crystal	symmetry	case	theory	remark	result
Au10 Fe2 Ho1 Mn12	Pbam, #55	-	ML-DFT-PBEsol	-	phonon-limited resistivity at 300 K 39.5 μΩ cm
Ca1 O9 Sr2 Zr3	Cmc2_1, #36	(041)-oriented surface	ML-DFT (r2SCAN)	-	ionization energy 5.33 eV
BaxCa1−xZrO3 (x = 0.5)/PbZrxSn1−xO3 (x = 0.25) interface on BaSnO3(001)	-	-	an ML model of a dielectric-dependent hybrid + spin-orbit coupling	this method failed a lab check	hole barrier from the first layer into the second -0.93 eV
Lu3Al5O12	P3	-	ML-r2SCAN, without spin-orbit coupling, over all directions	-	electron effective mass 0.48 electron masses
alumina/Mg3Ti interface, with 7 O/nm² at the interface	-	-	ML-DFT (r2SCAN)	a learned potential made the glass; this method failed a lab check	effective work function 3.27 eV
Ba1 O9 Ta2 Y2	I4/mmm, #139	(111)-oriented surface	ML-DFT (r2SCAN)	-	ionization energy 5.93 eV
Ca4 Ga2 O7	P2_1/c, #14	-	ML-DFT (r2SCAN)	without LO-TO splitting	highest zone-center phonon 752 cm⁻¹
Cr5 Ni1 O9	P-3, #147	-	ML-r2SCAN+U	-	electron effective mass 9.1 electron masses
non-crystalline Sb0.32As0.31Se0.27Ti0.1	-	-	ML-r2SCAN with HSE06's shift	a learned potential made the glass; this method failed a lab check	estimated Tauc gap 0.75 eV
Na6 O4 Sr1	P6_3mc, #186	(10-10)-oriented surface	ML-DFT (r2SCAN)	-	surface energy 0.56 J/m²
Hf1 O8 Tc3	Immm, #71	oxygen vacancy (V_O) diffusion, path: the easiest	ML-r2SCAN on a learned potential's paths	-	migration barrier 1.22 eV
In1 K2 Te3	Imm2, #44	-	ML-r2SCAN+rVV10	-	bulk modulus 18.4 GPa
Cl1 Nb1 Se5 W2	R3m, #160	-	an ML model of an optimally tuned hybrid with spin-orbit coupling	-	estimated band gap 1.10 eV
Ge1 P3 Rb5	Pnma, #62	(001)-oriented surface	ML-r2SCAN+rVV10	-	surface energy 0.32 J/m²
non-crystalline scandium silicon aluminum oxynitride (Sc0.67Si0.22Al0.11O1.017N0.395)	-	-	ML-hybrid DFT (HSE06)	a learned potential made the glass	estimated gap with tail states 4.04 eV
amorphous Sn33In25Ge23Zn19 oxide	-	-	ML-DFT (r2SCAN)	a learned potential made the glass	static dielectric constant 13.6
HgIn2Te4	I-4	-	ML-r2SCAN+rVV10	without LO-TO splitting	highest zone-center phonon 174 cm⁻¹
C7 Nb8 Zr3	P-3m1, #164	-	ML-DFT (r2SCAN)	-	shear modulus 135 GPa
1L-GeS/ruthenium(0001)	-	-	ML-r2SCAN+rVV10 with HSE06 band edges	this method failed a lab check	electron barrier 0.87 eV
Cr1 F6 Pd1	Pca2_1, #29	T = 300 K	ML-DFT (r2SCAN)	-	isotopically pure lattice thermal conductivity 7.1 W/(m K)
amorphous Sb60Y31Sc9 oxynitride with 23% N	-	-	ML-DFT (r2SCAN)	a learned potential made the glass	estimated gap with tail states 2.42 eV
titanium dioxide (112) [I4_1/amd] deposited on LaCuO2(01-12), fit 2	-	-	ML-r2SCAN+rVV10	this method failed a lab check	work of separation 1.04 J/m²
non-crystalline Te0.6Si0.28S0.12	-	-	an ML model of a learned potential	-	density 4.05 g/cm³
nickel diarsenide/silicon(001) stack	-	-	ML-r2SCAN with HSE06 band edges	this method failed a lab check	electron barrier 0.58 eV